Machine-learning estimates, not calculations

Within ML-predicted r2SCAN+rVV10, niobium tetratelluride (110) (P4/mcc) covered by tantalum(100) (Im-3m) is found to have a work of separation (WoS) of 2.63 J m-2.
thorium tetrachloride (101) (I41/amd) covered by copper gallium sulfide (101) (I-42d) was studied in ML-predicted r2SCAN+rVV10, where its work of separation (WoS) equals 0.28 J m-2.
TmIn3(111) (Pm-3m) covered by niobium nitride (10-10) (P-6m2) was studied in ML-predicted r2SCAN+rVV10, where its work of separation (WoS) equals 1.71 J m-2.
carbon(111) (Fd-3m) covered by thorium monotelluride (110) (Pm-3m) was studied in ML-predicted r2SCAN+rVV10 (remark: this method failed a lab check: work of separation), where its work of separation (WoS) equals 3.68 J m-2.